Rough figures, taken from calculations and perturbed at random.

The approximate hybrid DFT (HSE06) prediction for the binding energy Eb (neutral defects, positive if bound) of the vacancy-O pair (V(Ge)–O(i)) in diamond-cubic germanium is 1.56 eV.
The binding energy Eb (neutral defects, positive if bound) obtained with approximate hybrid DFT (HSE06) for Mg on Al's site next to O on N's site in wurtzite AlN (P63mc) is about 5.34 eV.
Using approximate hybrid DFT (HSE06), we find that the binding energy Eb (neutral defects, positive if bound) for As on N's site next to O on N's site in wurtzite GaN (P63mc) is -0.1 eV.
We consider the Li-H pair (Li(Ga)–H(i)) in wurtzite gallium nitride (P63mc, #186), for which the approximate hybrid DFT (HSE06) binding energy Eb (neutral defects, positive if bound) is about 4.6 eV.
The binding energy Eb (neutral defects, positive if bound) for the La-Sc pair (La(Hf)–Sc(Hf)) in ordered Hf0.5Zr0.5O2 (Pc, #7, ordered alloy phase) (remark: the host may rearrange around La_Hf–Sc_Hf(0)), according to approximate hybrid DFT (HSE06), is 1.29 eV.
As for Si on Y's site next to Zr on Y's site in cubic Y2O3 (Ia-3), the binding energy Eb (neutral defects, positive if bound) with approximate hybrid DFT (HSE06) comes out at about 1.0 eV.
Approximate hybrid DFT (HSE06) | the Al-B pair (Al(Si)–B(Si)) in quartz (silica) (P3221, #154) (remark: the host may rearrange around Al_Si–B_Si(0)) | binding energy Eb (neutral defects, positive if bound) | about 1.68 eV
The approximate hybrid DFT (HSE06) functional places the binding energy Eb (neutral defects, positive if bound) for the Fe-Zn pair (Fe(Ga)–Zn(Ga)) in wurtzite gallium nitride at about 0.20 eV.
The binding energy Eb (neutral defects, positive if bound) for the vacancy-H pair (V(Zn)–H(i)) in cubic zinc telluride, according to approximate hybrid DFT (HSE06), is 2.14 eV.
